Estimates from a network trained on simulations for real and hypothetical materials (not simulated directly).

[ML-r2SCAN+rVV10 and r2SCAN] AlPSeS3 (P1): polaron-renormalized hole effective mass = 1.14 m_0
[ML-r²SCAN] HfNiRhIr intermetallic (Pmmm, #47): cohesive energy with SOC = 6.30 eV/atom